Machine-learning estimates, not calculations

{"formula": "orthorhombic PtSi(101)/tetragonal W2B(101)", "xc": "surrogate r²SCAN+rVV10", "work of separation [J/m²]": 3.85}
{"formula": "tetragonal MgTa2O6(100)/cubic CaSe(100)", "xc": "surrogate r²SCAN+rVV10", "work of separation [J/m²]": 0.5}
{"formula": "P-6m2 WC(11-20) on I4/mmm K2HgO2(110)", "xc": "surrogate r²SCAN+rVV10", "remark": "this method failed a lab check: work of separation", "work of separation [J/m²]": 2.43}
{"formula": "hexagonal Pt2Si3(0001)/hexagonal Ti5Si3(0001)", "xc": "surrogate r²SCAN+rVV10", "work of separation [J/m²]": 3.77}